AgZn6Al17O32 (P-42m) by ML-HSE06 => ion-clamped dielectric constant 3.1
Y5SbS4 (#139) by ML-r²SCAN => bulk modulus B0 88 GPa
BiRh2Te3 (P21) by ML-r²SCAN => modulus of elasticity in shear 54 GPa
Te0.75Ge0.25 glass by an ML model of a learned potential => ρ 5.3 g/cm3
film of NaCl(100) [Fm-3m] on CuAlSe2(101) [I-42d] by ML-r²SCAN+rVV10 (remark: this method failed a lab check) => work of separation (WoS) 0.2 J m-2
CuSi/a-ZrO2 interface by ML-r²SCAN (remark: a learned potential made the glass; this method failed a lab check) => effective workfunction Φ_eff 4.0 eV
Na2ZnHfO4 (I-4) by ML-r²SCAN+rVV10 => modulus of elasticity in shear 19 GPa
VThC3 (#199) by ML-r²SCAN => ħω_p 1.6 eV
ScPt2Sn (#63) by ML-PBEsol => ρ(300 K) 23 μΩ cm
Lu3GaO6 (#148), (0001) facet by ML-r²SCAN => ionisation energy 5.6 eV
BL ThS3 by ML-r²SCAN+rVV10 (remark: this method failed a lab check) => reversible work of separation per unit interface area 0.28 J m-2
Hf4VZn3 (P4/mmm) by ML-r²SCAN => ħω_p 2.2 eV
In0.45Te0.28Se0.27 glass by ML-r²SCAN (remark: a learned potential made the glass) => ε(0) 20
Al (#194), Ge in dilute solid solution by ML-r²SCAN => ΔH_sol (elemental solute reference) 0.7 eV
LiSrIn2 (Fm-3m) by ML-r²SCAN => modulus of elasticity in shear 17 GPa
interface between Hf2Pd and Si(110) by ML-r²SCAN with HSE06 band edges (remark: this method failed a lab check) => barrier height ΦBn 0.3 eV
C38H32O4Si4 (#2), (001) facet, from the bulk band edges by ML-r²SCAN => ionisation energy 5.3 eV
Li4Lu3Ti7GaO22 (#159) by ML-r²SCAN => effective mass of holes 7 m_0
Ca2BiIrO6 (#109) by ML-r²SCAN => ΔHf -1.9 eV per atom
CaBe/a-Al2O3 interface by ML-r²SCAN (remark: a learned potential made the glass; this method failed a lab check) => effective workfunction Φ_eff 3.3 eV
P63/mmc V2AlC(0001) on R-3m Ca2AsI(10-14), fit 3 by ML-r²SCAN+rVV10 with HSE06 band edges (remark: this method failed a lab check) => barrier height ΦBn 0.2 eV
Sr2SiSe4 (P21) by ML-r²SCAN+rVV10 => effective mass of holes 1.2 m_0
Y2Al3CoB2C3 (#2) by ML-r²SCAN, quasi-harmonic to first order => average linear CTE at 300 K (r2SCAN) 7 10⁻⁶/K
Si0.82Ga0.18O1.91 glass by ML-r²SCAN with HSE06's shift (remark: a learned potential made the glass; this method failed a lab check) => estimated E_Tauc 5.6 eV